Surrogate-model predictions

monoclinic zirconium dioxide, pair made of Se at the O position and Ga at the Zr position | ML-HSE06 hybrid DFT | binding energy (positive if they attract) (between neutral defects) 2.16 eV
hafnia (HfO2) (space group Pca2_1, No. 29), pair made of W at the Hf position and La at the Hf position | surrogate HSE06 hybrid DFT | binding energy (positive if they attract) (La_Hf(-1) + W_Hf(-1) → La_Hf–W_Hf(-2)) 0.08 eV
alpha-quartz silica (space group P3_221, No. 154), pair made of the F interstitial and Ag at the Si position | ML-predicted HSE06 hybrid DFT | binding energy (positive if they attract) (Fermi level at the valence band's top) 0.82 eV
tungstenite (tungsten disulfide) (space group P6_3/mmc, No. 194), pair made of a W antisite on the S site and Br at the S position | surrogate HSE06 hybrid DFT | binding energy (positive if they attract) (Fermi level at the valence band's top) -0.03 eV